Estimates, from a fitted model

# ML-estimated highest phonon frequency [cm⁻¹]; ML-estimated heat of formation [eV atom⁻¹]; ML-estimated Debye temperature [K]; ML-estimated bulk modulus [GPa]; ML-estimated coefficient of thermal conductivity [W/(m K)]
K0.02Na1.98O: 314, -1.4, 495, 54, 7.0
VHfO₄: 814, -3.2, 498, 200, 3.93
Ca2MgMoO6: 803, -2.9, 565, 140, 3.31
Im-3 ZnBi3: 124, -0.03, 111, 42, 7.9
MnGd₃As₃Te₂O₁₇: 905, -2.2, 329, 80, 1.91
HoLa₂IO₄: 588, -3.5, 262, 68, 2.72
MgNiAs₂O₇: 956, -1.8, 494, 100, 4.08
BiSbO3.92Ge0.08: 798, -1.6, 352, 100, 2.63
PdK₂S₂O₈: 1184, -1.7, 278, 27, 2.52
ZrSiSe₄: 479, -1.0, 224, 35, 1.75
Nd2In2O7: 646, -2.8, 430, 170, 3.74
Ta₀.₁Sn₀.₉S: 306, -0.56, 223, 34, 0.78
Rh₂NiO₄: 631, -1.0, 367, 190, 7.5
PdN2: 1139, 0.36, 421, 130, 60
NaSe₈Te₃YZn₉: 261, -0.9, 229, 51, 1.50
NiSr₂O₃: 590, -2.4, 437, 110, 3.50
P63/mmc H1.98Cl0.02: 4062, 0.04, 126, 0.8, 3.47
Al₅Na₃Ba₂H₂₂: 1767, -0.28, 388, 23, 2.67
Ca3Ta2MnO9: 833, -3.2, 460, 150, 2.01
Y₂MnCo₀.₂Fe₀.₈O₆: 654, -2.9, 489, 170, 2.89
Li₀.₈₅Cu₀.₁₅F: 532, -2.9, 573, 65, 2.68
Mn₄As₂O₉: 865, -1.9, 412, 100, 3.25
Na₃BiC₃O₆: 1486, -1.5, 282, 37, 1.34
Cd₃SiTe₂MoS₁₂: 562, -0.48, 205, 25, 0.84